trigonal Ag2BaS2 (0001) contacted by body-centered cubic lithium (110) by ML-r2SCAN+rVV10 with HSE06 band edges (remark: this method failed a lab check) → Schottky barrier height for electrons 0.0 eV